Please note that all values here are machine-learned estimates of the indicated method's results, not actual calculations or measurements. Some random noise has been added.

Turning to the W-on-Ga substitution paired with the Mo_i defect at nearest-neighbour distance in GaAs, the estimated HSE06 neutral-state binding energy amounts to 1.6 eV.
For β-Si3N4 with Br substituting for N sitting right next to Mg occupying one Si site, estimated HSE06 gives the binding energy (cost of moving the two defects far apart, all species neutral) as 6.94 eV.
The pair stabilization energy (energy saved by combining two neutral defects into a neutral complex) for the O_S substitutional defect immediately neighbouring an adsorbed Na atom in monolayer WS2, according to estimated HSE06, is 1.0 eV.
In the case of Cd substituting for Ce with the Mo-on-Ce substitution as its nearest neighbour in fluorite CeO2 (remark: all defects neutral), the defect-pair binding energy from estimated HSE06 is about 0.6 eV.
The value we adopt for the estimated HSE06 pair binding strength (energy by which the neutral pair lies below its separate neutral constituents) of one O atom in an interstitial position as a nearest neighbour of interstitial S in SiC (F-43m) is about 1.7 eV.
According to estimated HSE06, the defect-defect binding energy for ZrSiO4 (I41/amd) containing the Au_Zr substitutional defect and Mn at an interstitial site as nearest neighbours (remark: all defects neutral) equals 5.6 eV.
Checked the estimated HSE06 neutral complex binding energy for the nearest-neighbour configuration of one Au atom in place of a host Ga atom and the N_As substitutional defect in In0.5Ga0.5As, with In and Ga in alternate (001) planes (the real alloy is mostly random) and got -0.23 eV.
Property: pair binding energy (neutral charge states, negative if unbound); system: the first-neighbour pair formed by a single B atom replacing Mg and the C-on-Mg substitution in rock-salt MgO; estimated HSE06 value: 2.32 eV.
[estimated HSE06] The pair dissociation energy (energy needed to split the neutral pair into isolated neutral defects) for Nb occupying one Ti site and Co at a site normally held by Ti side by side in TiO2 (P42/mnm) is 2.9 eV.
If you need the defect-pair binding energy for the first-neighbour pair formed by the Au_i defect and the Cl interstitial in hafnon, HfSiO4 (remark: all defects neutral), estimated HSE06 gives 1.7 eV.
Question: For one Ta atom in an interstitial position adjacent to interstitial W in WS2 (P63/mmc), what is the defect binding energy (pair and separate parts all uncharged, positive means bound) in estimated HSE06? Answer: 0.5 eV.
Checked the estimated HSE06 pair binding energy (neutral charge states, negative if unbound) for the Bi_La substitutional defect and an interstitial Al atom on neighbouring sites in rhombohedral LaAlO3 and got about 2.69 eV.
The estimated HSE06 pair binding energy (energy of the isolated neutral defects minus that of the neutral pair) for the nearest-neighbour pair of one Cu atom in place of a host Sn atom and one Be atom in place of a host Sn atom in SnO is 0.1 eV.
Entry for monolayer MoS2 containing Ca substituting for Mo and one P atom in place of a host S atom as nearest neighbours: estimated HSE06 neutral binding energy (referenced to the two isolated neutral defects, positive if pairing is favoured) = about 0.46 eV.
With estimated HSE06, the defect-pair binding energy (all species neutral, positive for attraction) for Se substituting for N in the first coordination shell of the As-on-B substitution in bulk hexagonal BN is about 2.4 eV.
